Calculated results with some random noise added

According to approximate DFT-HSE06, a substitutional Mn impurity at the Ga site adjacent to a substitutional Mg impurity at the Ga site in gallium nitride has a binding energy of the complex (positive means attraction) for (Mg_{Ga}-Mn_{Ga})^- from Mg_{Ga}^- + Mn_{Ga}^0 of 0.21 eV.